Estimated by a model fitted to DFT

Compound, Theory, Remark, Work per unit area to separate the interface into two free surfaces [J/m2]
PaAs2(001) deposited on Pt2Si3(0001), ML-predicted r2SCAN+rVV10, -, 1.6
HfRu(111) deposited on InSe(0001) [P-6m2], ML-predicted r2SCAN+rVV10, this method failed a lab check: work of separation, 1.84
LaCu2(0001) deposited on Os(0001), ML-predicted r2SCAN+rVV10, -, 3.86
P4/nmm BaHCl(001) on F-43m CdSe(110), ML-predicted r2SCAN+rVV10, -, 0.26
CoSn(20-21) deposited on Ti2GaC(0001), ML-predicted r2SCAN+rVV10, -, 3.97
LuPd(100) deposited on Nb3Te4(10-10), ML-predicted r2SCAN+rVV10, -, 1.98
R-3m Ba3As2O8(0001) on P4/nmm NdOBr(001), ML-predicted r2SCAN+rVV10, -, 0.24
AgGaSe2(110) deposited on AgAlSe2(110), ML-predicted r2SCAN+rVV10, -, 0.91